Surrogate-model predictions for possibly hypothetical materials

Compound  Method  Remark  n-type Schottky barrier height [eV]
ML TiS3 contacted by 1T-TaS2  ML-r²SCAN+rVV10 with HSE06 band edges  this method failed a lab check  0.59
ML SnSe contacted by graphite  ML-r²SCAN+rVV10 with HSE06 band edges  this method failed a lab check  1.34
ML ZrS2 contacted by Zr(10-10)  ML-r²SCAN+rVV10 with HSE06 band edges  this method failed a lab check  0.61
ML GeSe contacted by NiSi2(111)  ML-r²SCAN+rVV10 with HSE06 band edges  this method failed a lab check  1.02
ML PbI2 contacted by Ni(100)  ML-r²SCAN+rVV10 with HSE06 band edges  this method failed a lab check  1.00
ML SnO contacted by Fe(110)  ML-r²SCAN+rVV10 with HSE06 band edges  this method failed a lab check  1.66
monolayer GeS on Mg(0001)  ML-r²SCAN+rVV10 with HSE06 band edges  this method failed a lab check  0.69
monolayer TiS3 on TaS2  ML-r²SCAN+rVV10 with HSE06 band edges  this method failed a lab check  0.95
ML WSi2N4 contacted by Hf(10-10)  ML-r²SCAN+rVV10 with HSE06 band edges  this method failed a lab check  0.28
monolayer ZrSe2 on Sb(0001)  ML-r²SCAN+rVV10 with HSE06 band edges  this method failed a lab check  0.21
ML MoSe2 contacted by Tl(10-10)  ML-r²SCAN+rVV10 with HSE06 band edges  this method failed a lab check  0.39
ML SnS contacted by TiTe2  ML-r²SCAN+rVV10 with HSE06 band edges  this method failed a lab check  1.72
ML GaSe contacted by Ru(10-10)  ML-r²SCAN+rVV10 with HSE06 band edges  this method failed a lab check  0.97
ML WS2 contacted by NbSe2  ML-r²SCAN+rVV10 with HSE06 band edges  this method failed a lab check  1.75
ML GaS contacted by Tl(0001)  ML-r²SCAN+rVV10 with HSE06 band edges  this method failed a lab check  0.32
ML BiOCl contacted by VN(100)  ML-r²SCAN+rVV10 with HSE06 band edges  this method failed a lab check  -0.39
ML WSe2 contacted by Pt3Sn(111)  ML-r²SCAN+rVV10 with HSE06 band edges  this method failed a lab check  0.97
ML MoSe2 contacted by Ag(100)  ML-r²SCAN+rVV10 with HSE06 band edges  this method failed a lab check  0.53
monolayer α-In2Se3 (octahedral In down) on Au(100)  ML-r²SCAN+rVV10 with HSE06 band edges  this method failed a lab check  -0.44
ML GaS contacted by Ir(100)  ML-r²SCAN+rVV10 with HSE06 band edges  this method failed a lab check  1.04
ML PtSe2 contacted by RuAl(110)  ML-r²SCAN+rVV10 with HSE06 band edges  this method failed a lab check  1.11
ML α-In2Se3 (tetrahedral In down) contacted by Sb(0001)  ML-r²SCAN+rVV10 with HSE06 band edges  this method failed a lab check  0.42
ML ZrNCl contacted by Re(0001)  ML-r²SCAN+rVV10 with HSE06 band edges  this method failed a lab check  0.08
ML WSSe (S side down) contacted by Ti3C2Cl2  ML-r²SCAN+rVV10 with HSE06 band edges  this method failed a lab check  0.62
ML arsenene contacted by Pt(111)  ML-r²SCAN+rVV10 with HSE06 band edges  this method failed a lab check  0.91
ML MoS2 contacted by WSi2(110)  ML-r²SCAN+rVV10 with HSE06 band edges  this method failed a lab check  0.50
ML PdS2 contacted by Ir(111)  ML-r²SCAN+rVV10 with HSE06 band edges  this method failed a lab check  0.75
ML MoSi2N4 contacted by Ag(110)  ML-r²SCAN+rVV10 with HSE06 band edges  this method failed a lab check  0.03
ML Sb2Te3 contacted by Pb(110)  ML-r²SCAN+rVV10 with HSE06 band edges  this method failed a lab check  -0.25
ML HfSe2 contacted by Ta2Se  ML-r²SCAN+rVV10 with HSE06 band edges  this method failed a lab check  0.18
ML GaTe contacted by As(0001)  ML-r²SCAN+rVV10 with HSE06 band edges  this method failed a lab check  0.68
ML GaS contacted by Tl(10-10)  ML-r²SCAN+rVV10 with HSE06 band edges  this method failed a lab check  0.36